Estimated by a model fitted to DFT

bixbyite In2O3, Ca on In's site next to K on In's site
functional: ML-estimated HSE06
remark: shallow levels aren't counted
ε(0/-1) − E_V: 1.04 eV

zinc-blende ZnS, Na_Zn-Ti_Zn pair
functional: ML-predicted HSE06
remark: shallow levels aren't counted
transition level above valence band (+1/0): 1.81 eV

orthorhombic Si2N2O, complex of F on the O site and a Ni atom at an interstitial site
functional: ML-estimated HSE06
remark: shallow levels aren't counted
+2/+1 ionization level above the VBM: 0.99 eV

2H-WSe2 (P63/mmc), Sr on the W sublattice as a nearest neighbour of the Nb_W substitutional defect
functional: ML-predicted HSE06
remark: shallow levels aren't counted
ε(-1/-2) − E_V: 0.97 eV

HfSiO4 (I41/amd), Fe atom occupying a Hf site next to Ti at a Hf site
functional: ML-estimated HSE06
remark: shallow levels aren't counted
location of ε(-1/-2) above the valence band edge: 4.02 eV

SiGe, ordered as zinc blende (the real alloy is random), P at a Si site beside F replacing a Si atom
functional: ML-HSE06
remark: shallow levels aren't counted
energy of the 0/-1 transition above the valence band top: 1.02 eV

wurtzite AlN (P63mc), single Al interstitial with the C-on-N substitution as its nearest neighbour
functional: ML-estimated HSE06
remark: shallow levels aren't counted
transition level for +2/0 relative to the VBM: 4.23 eV

quartz (SiO2) (P3221), interstitial H next to interstitial Na
functional: ML-HSE06
remark: shallow levels aren't counted
(+2/0) level measured from the valence band maximum: 3.68 eV